Q: What does ML-HSE06+D3 give for Te42H22O2N6P8 (space group P-1)?
A: The estimated bandgap energy is 1.00 eV.

Task: estimate the ML-G0W0 with spin-orbit coupling result for In3ZnAsTe4 (space group P1).
Answer: estimated bandgap energy 1.40 eV